Surrogate-model predictions

formula; functional; remark; work of interfacial separation [J/m²]
Im-3m Li(111)/Fm-3m Rh(111) interface; estimated r2SCAN+rVV10; -; 2.8
Pnma MoGe2(001)/I4_1md TaAs(101) interface; estimated r2SCAN+rVV10; -; 3.6
P4/mmm Sr2Nb5O9(001)/P-6m2 MoP(0001) interface; estimated r2SCAN+rVV10; -; 2.7
Pm-3m LaPb3(100)/Pnma Mg2SiO4(010) interface; estimated r2SCAN+rVV10; this method failed a lab check: work of separation; 1.4